Machine-learning estimates, not calculations

Within surrogate HSE06, the N_C-Be_i pair in 3C-SiC is found to have a charge-neutral pair binding energy of 0.33 eV.
A nearest-neighbor pair of a Mn_i interstitial and a V_O vacancy in monoclinic HfO2 was studied in surrogate HSE06, where its charge-neutral pair binding energy equals 1.24 eV.
Within estimated HSE06, the nearest-neighbour pair of interstitial F and La at a site normally held by In in bixbyite In2O3 is found to have an association energy for La_In(0) + F_i(-1) → La_In–F_i(-1) of 0.56 eV.
Within ML-estimated HSE06, a Re_Sn substitution paired with substitutional Y on the Sn sublattice in rutile SnO2 is found to have a Fermi-level-dependent binding energy at the conduction band's bottom of 0.77 eV.
A complex of a S_O substitution and a N_i interstitial in α-Al2O3 was studied in estimated HSE06, where its binding energy in the neutral charge state equals 0.21 eV.
The nearest-neighbour pair of the V_S defect and an interstitial Na atom in 2H-MoS2 in P63/mmc was studied in ML-HSE06, where its binding energy evaluated at the conduction band's bottom equals 1.25 eV.
Y substituting for Hf adjacent to Se substituting for O in HfZrO4 in Pc (an ordered alloy) was studied in estimated HSE06, where its complex binding energy for total charge +1 equals 0.53 eV.
Within ML-estimated HSE06, interstitial Be next to interstitial Be in germanium is found to have a binding energy with the Fermi level at the conduction band's bottom of 0.45 eV.
Within ML-predicted HSE06, an O atom at an interstitial site beside Mg substituting for Zn in zinc-blende ZnS is found to have a binding energy (positive if they attract) (Mg_Zn(0) + O_i(-2) → Mg_Zn–O_i(-2)) of 0.35 eV.
Within surrogate HSE06, a nearest-neighbor pair of Sn replacing a Ga atom and Si substituting for In in InGaZnO4 in P2/m (an ordered alloy) is found to have an association energy for Si_In(+1) + Sn_Ga(+1) → Si_In–Sn_Ga(+2) of -0.22 eV.
Within surrogate HSE06, a complex of an interstitial Mn atom and an interstitial vanadium atom in diamond cubic Si is found to have a binding energy (positive if they attract) (Mn_i(0) + vanadium_i(+1) → Mn_i–vanadium_i(+1)) of 1.11 eV.
The Ba-on-Zr substitution paired with Ti substituting for Zr at nearest-neighbour distance in monoclinic ZrO2 was studied in ML-HSE06, where its binding energy (Fermi level at the host's own trapped hole's level) equals 0.05 eV.
A complex of nitrogen-site arsenic and interstitial vanadium in c-BN was studied in estimated HSE06, where its binding energy (positive if they attract) (between neutral defects) equals 0.95 eV.